Calculated results with some random noise added

* bixbyite yttria, complex formed by hafnium replacing yttrium and hydrogen in an interstitial position: approximate HSE06 pair binding energy (> 0 is attractive) for neutral defects 4.23 eV
* beta-gallium(III) oxide, complex formed by indium replacing gallium and an oxygen interstitial: approximate HSE06 (+/0) thermodynamic transition level above the valence band edge 2.09 eV
* anatase TiO2 in I41/amd, Nb on Ti's site next to Y on Ti's site: approximate HSE06 (remark: the host may rearrange around Nb_Ti–Y_Ti(+2); the host may rearrange around Y_Ti(+1)) pair binding energy (> 0 is attractive) for (Nb_Ti-Y_Ti)^{••} from Nb_Ti^{•} + Y_Ti^{•} -0.17 eV
* m-hafnia, complex formed by lanthanum replacing hafnium and strontium replacing hafnium: approximate HSE06 (remark: the host may rearrange around La_Hf–Sr_Hf(0); the host may rearrange around La_Hf–Sr_Hf(-1)) (0/-) thermodynamic transition level above the valence band edge 0.3 eV